Surrogate-model predictions

## low quartz (SiO2), interstitial Na next to interstitial Na
surrogate HSE06 results
remark: shallow levels aren't counted
+2/0 level relative to the VBM: 5.13 eV

## LiTaO3 in R3c, migration of interstitial La, rhombohedral, charge +3
ML-estimated r2SCAN results
migration barrier: 2.48 eV

## cuprite Cu2O, Cr_i-Ni_i complex
ML-HSE06 results
remark: shallow levels aren't counted
E_C − ε(+1/0): 0.48 eV

## Si, interstitial vanadium diffusion, -1 charge state
surrogate DFT (r2SCAN) results
migration barrier: 1.35 eV

## zinc-blende GaP, substitutional Cd on the Ga sublattice paired with a Cl atom at an interstitial site
ML-estimated HSE06 results
remark: shallow levels aren't counted
(-1/-2) level measured from the valence band maximum: 1.54 eV

## C in Fd-3m, nearest-neighbour configuration of an interstitial Na atom and H at an interstitial site
ML-predicted HSE06 results
remark: shallow levels aren't counted
ε(+2/+1) measured down from the conduction band edge: 4.9 eV

## baddeleyite (ZrO2), W at a site normally held by Zr in the first coordination shell of the C interstitial
estimated HSE06 results
remark: shallow levels aren't counted
energy of the -2/-3 transition above the valence band top: 5.02 eV

## orthorhombic Si2N2O, Zr_Si substitution paired with a Mn atom at an interstitial site
ML-HSE06 results
binding energy (Fermi level at the conduction band's bottom): 0.02 eV

## zinc-blende CdTe, +1 state of I atom at an interstitial site
ML-estimated HSE06 results
kinetic barrier to long-range diffusion: 0.73 eV

## HfZrO4 in Pc, Lu interstitial in the +3 charge state, ordered ferroelectric
ML-estimated HSE06 results
activation energy for migration: 2.36 eV

## w-AlN, nearest-neighbor pair of niobium on the aluminum site and a B_Al substitution
ML-estimated HSE06 results
binding energy of the -1 complex: 0.56 eV

## tetragonal SrTiO3 in I4/mcm, Sc in place of one Ti atom beside substitutional Cu on the Ti sublattice
ML-HSE06 results
remark: shallow levels aren't counted
transition level above valence band (0/-1): 0.47 eV

## 4H-SiC, Cl on C's site next to Zn on C's site
ML-estimated HSE06 results
defect-pair binding energy for Cl_C(+3) + Zn_C(0) → Cl_C–Zn_C(+3): 0.75 eV

## HfO2 in P21/c, interstitial aluminum diffusion, monoclinic, charge +1
estimated r2SCAN results
migration barrier: 2.59 eV

## bixbyite In2O3 in Ia-3, Mo on In's site next to interstitial vanadium (V, which isn't a vacancy)
estimated HSE06 results
remark: shallow levels aren't counted
(5+/4+) CTL below the CBM: 1.37 eV

## crystalline InGaZnO4, with Ga and Zn ordered in rows, B on In's site next to P on O's site
surrogate HSE06 results
remark: shallow levels aren't counted
0/-1 level below the conduction band minimum: 0.68 eV

## zinc-blende BAs, interstitial Ru atom with charge 0
estimated HSE06 results
hopping barrier for long-range diffusion: 1.85 eV

## zinc-blende GaAs in F-43m, first-neighbour pair formed by one Ni atom in an interstitial position and In occupying one Ga site
ML-HSE06 results
binding energy of the +2 complex: 0 eV

## wurtzite BeO, Ti on Be's site next to interstitial Cl
surrogate HSE06 results
E_B (neutral): 1.84 eV

## α-Al2O3, complex of the Ge_Al substitutional defect and As on the O sublattice at nearest-neighbour separation
estimated HSE06 results
complex binding energy for total charge +1: 0.77 eV

## rutile GeO2, Sc_Ge-Sn_Ge complex
surrogate HSE06 results
reaction energy gain for Sc_Ge(-1) + Sn_Ge(0) → Sc_Ge–Sn_Ge(-1): -0.01 eV

## zinc-blende InP, Ru interstitial carrying total charge +4
surrogate HSE06 results
energy barrier for diffusion (excluding formation): 1.98 eV

## β-Ga2O3, Sn replacing a Ga atom beside a Cu_Ga substitution
ML-estimated HSE06 results
binding energy of the neutral pair: 2.94 eV

## cubic Y2O3 in Ia-3, Be at a site normally held by Y immediately neighbouring F on the O sublattice
surrogate HSE06 results
remark: shallow levels aren't counted
energy of the +2/+1 transition above the valence band top: 0.83 eV

## zinc-blende ZnS, nearest-neighbor pair of a P_Zn substitution and a Cu_Zn substitution
surrogate HSE06 results
association energy for Cu_Zn(-1) + P_Zn(-1) → Cu_Zn–P_Zn(-2): -0.2 eV

## wurtzite GaN, Cl occupying one N site as a nearest neighbour of B occupying one Ga site
ML-predicted HSE06 results
binding energy of the pair in charge state +2: 1.06 eV

## rock-salt MgO, C on O's site next to Na on Mg's site
ML-predicted HSE06 results
fixed-charge binding energy for C_O(+1) + Na_Mg(-1) → C_O–Na_Mg(0): 0.84 eV

## La2O3, mobile interstitial Pt in the +1 charge state, hexagonal
ML-predicted r2SCAN results
kinetic barrier to long-range diffusion: 1.16 eV

## Ge in Fd-3m, Mo_Ge–V_Ge pair in charge state +1, diamond-cubic
estimated r2SCAN results
migration barrier: 1.26 eV

## hafnon, HfSiO4, La-on-Si substitution adjacent to one Sc atom in place of a host Si atom
ML-estimated HSE06 results
fixed-charge binding energy for La_Si(+1) + Sc_Si(-1) → La_Si–Sc_Si(0): 0.64 eV

## rhombohedral LaAlO3 in R-3c, Ni atom at an interstitial site beside interstitial F
estimated HSE06 results
remark: shallow levels aren't counted
transition level above valence band (0/-1): 3.69 eV

## AlAs, N_As with a neighbouring V_As in charge state -2, zinc-blende
ML-estimated r2SCAN results
migration energy: 2.89 eV